Surrogate-model predictions

* DyH2(111) deposited on K(110): surrogate r2SCAN+rVV10 work of separation 0.49 J/m²
* Ta3B2(111) deposited on TaN(10-11) (P-62m): surrogate r2SCAN+rVV10 work of separation 3.97 J/m²
* I4/mcm Ta2Si(101) on I4/mmm K2MgH4(001): surrogate r2SCAN+rVV10 (remark: this method failed a lab check: work of separation) work of separation 0.87 J/m²
* LuPd(100) deposited on MnBi(10-10): surrogate r2SCAN+rVV10 work of separation 1.94 J/m²
* Pt2Te3(0001) deposited on HfTe5(010): surrogate r2SCAN+rVV10 work of separation 0.26 J/m²
* Ir(111) deposited on Zr5Al3C(0001): surrogate r2SCAN+rVV10 work of separation 5.23 J/m²
* TiO(20-1) deposited on Bi3Se4(0001): surrogate r2SCAN+rVV10 work of separation 2.25 J/m²
* R-3m PtTe(0001) on P4/mmm TaRu(110): surrogate r2SCAN+rVV10 work of separation 2.31 J/m²
* Co2Si(100) deposited on HfRu(100): surrogate r2SCAN+rVV10 work of separation 5.95 J/m²
* CrB(111) deposited on Co2B(101): surrogate r2SCAN+rVV10 work of separation 6.44 J/m²
* I4/mmm WSi2(001) on P63/mmc Zr(10-11): surrogate r2SCAN+rVV10 work of separation 4.22 J/m²
* Im-3m Mo(110) on Fd-3m LuIr2(110): surrogate r2SCAN+rVV10 work of separation 4.8 J/m²
* TlInS2(0001) deposited on SrUO4(01-12): surrogate r2SCAN+rVV10 work of separation 0.3 J/m²
* WC(10-10) deposited on KBiS2(10-14): surrogate r2SCAN+rVV10 (remark: this method failed a lab check: work of separation) work of separation 0.84 J/m²
* hexagonal Co(0001) deposited on SrTiN2(001): surrogate r2SCAN+rVV10 (remark: this method failed a lab check: work of separation) work of separation 1.09 J/m²
* I222 Ag2BaSnSe4(001) on I41/a CaZnF4(001): surrogate r2SCAN+rVV10 work of separation 0.48 J/m²